# Values estimated by a neural network (not calculations)

Calculations on C4H14Cl4CuN2 [P21/c] with ML-r2SCAN+rVV10 yield an electron effective mass m* of 11.2 m_0.
With ML-r2SCAN+U, we obtain for monoclinic Li2MnV(PO4)2 [P2_1/m, No. 11] (remark: without LO-TO splitting) a highest Γ-point phonon frequency of 1142 cm-1.
With ML-r2SCAN+rVV10, we obtain for the (10-11) surface of Y3Sc2Ga15Sb8P12 [P63mc] a specific surface energy of 1.02 J/m2.
With ML-r²SCAN, we obtain for orthorhombic Ta14OMo [Cmmm, No. 65] an E_f of -0.27 eV atom⁻¹.
With ML-HSE, we obtain for glassy Si0.67Sr0.19La0.14O1.588N0.101 (remark: a learned potential made the glass) a predicted band gap (tail states included) of 5.00 eV.
With ML-r²SCAN, we obtain for Ba3H6Ru2Au4S8 [Cm] (remark: without LO-TO splitting) a highest Γ-point phonon frequency of 2283 cm-1.
Calculations on orthorhombic perovskite-type YAlO3(001) with a Na(110) overlayer with ML-r2SCAN+rVV10 (remark: this method failed a lab check) yield a reversible work per unit area to separate the interface into two free surfaces of 0.75 J/m2.
With ML-r²SCAN, we obtain for glassy 72.6SnO2·22.1HfO2·5.3Ga2O3 (remark: a learned potential made the glass) a static relative permittivity ε_r of 15.1.
Calculations on amorphous Sc0.7P0.3O1.5 on GaN with ML-r2SCAN with hybrid band edges (remark: a learned potential made the glass; this method failed a lab check) yield a conduction band offset (barrier for electrons) of 2.73 eV.
Calculations on the P6_3/mmc Ti(10-11)/Fm-3m SrCl2(111) interface, fit 2 with ML-r2SCAN+rVV10 with HSE06 band edges (remark: this method failed a lab check) yield an electron Schottky barrier of 1.42 eV.
With ML-r2SCAN+rVV10 with HSE06 band edges, we obtain for V_Cl in monoclinic RhPoCl [C2/m, No. 12] (at the allowed chemical potentials that minimize its formation energy) (remark: further charges may be stable) an E_form (E_F at midgap) of 1.14 eV.
With ML-r²SCAN, we obtain for monoclinic K2LaAcO4 [C2/m, No. 12] (evaluated at temperature T = 300 K) a phonon thermal conductivity of the isotopically pure crystal of 3.00 W/mK.
With ML-r²SCAN, we obtain for the (001) surface plane of orthorhombic TlNbTeO6 [Ima2, No. 46] a specific surface energy of 0.88 J/m2.
With ML-r²SCAN, we obtain for the (3-1-24) surface plane of rhombohedral MgHg2Ir4Se6 [R-3, No. 148] a specific surface energy of 0.72 J/m2.
Calculations on the arsenene monolayer/Tl(0001) interface with ML-r2SCAN+rVV10 with HSE06 band edges (remark: this method failed a lab check) yield an electron Schottky barrier of 0.49 eV.
Calculations on the (100) surface plane of orthorhombic LiBeB14 [Imma, No. 74] with ML-r²SCAN yield a vacuum work function of 4.59 eV.
Calculations on the ZrO2/crystalline Fe3VC4 interface, with 2 interfacial O atoms per nm² with ML-r²SCAN (remark: a learned potential made the glass; this method failed a lab check) yield an effective work function of the metal on the dielectric of 4.06 eV.
With ML-r²SCAN, we obtain for the (103) surface of Sr2RhZnN [P4/mmm] a specific surface energy of 0.84 J/m2.
Calculations on monoclinic Rb3Y2(AsO4)3 [C2/c, No. 15] with ML-HSE yield a predicted band-gap energy of 5.83 eV.
With ML-HSE, we obtain for glassy 63SiO2·37SrO (remark: a learned potential made the glass) a predicted band gap (tail states included) of 5.38 eV.
With ML-r2SCAN+U+rVV10, we obtain for triclinic FePoBr6 [P-1, No. 2] an electron effective mass m* of 1.34 m_0.
With ML-r²SCAN, we obtain for V_O^{0} in tetragonal CaMg30ZnO32 [P4/mmm, No. 123] (oxygen-rich environment) an E_form of 6.47 eV.
With ML-HSE06 with spin–orbit coupling, we obtain for the In0.6875Ga0.3125As0.5P0.5/In0.6875Al0.3125As0.875Sb0.125 heterojunction on a (110) InP substrate (remark: this method failed a lab check) a valence band offset ΔE_v (positive if lower in In0.6875Al0.3125As0.875Sb0.125) of -0.32 eV.
With ML-r2SCAN+D4, we obtain for tetragonal Ga2SnTe [I-42d, No. 122] a shear modulus of 26.5 GPa.
With ML-r2SCAN with HSE06 band edges, we obtain for AuGa2 on Ga2AsP(110) (remark: this method failed a lab check) an electron Schottky barrier of 1.28 eV.
Calculations on a neutral C vacancy in Sc3TaV2PC2 [R3m] (C-rich) with ML-r²SCAN yield an E_form of 2.66 eV.
Calculations on Mn in Al at 650 K with ML-r²SCAN yield a segregation free energy at grain boundaries (ΔF_seg) of -0.09 eV.
With ML-r2SCAN with HSE06 band edges, we obtain for CaSi on Ge(110) (remark: this method failed a lab check) an electron Schottky barrier of 0.56 eV.
Calculations on monolayer BiOI on As(0001) with ML-r2SCAN+rVV10 yield an unrelaxed work of separation W_sep of 0.23 J/m2.
Calculations on Ta3Sn2MoO12 [P212121] with ML-r²SCAN yield an electron effective mass m* of 4.2 m_0.
With ML-r2SCAN+rVV10, we obtain for the (001) surface plane of orthorhombic vanadia [Pmmn, No. 59] an ionization potential of 8.99 eV.
Calculations on Mo alloyed with Tl (T = 500 K) with ML-r²SCAN yield a segregation free energy at grain boundaries (ΔF_seg) of -1.38 eV.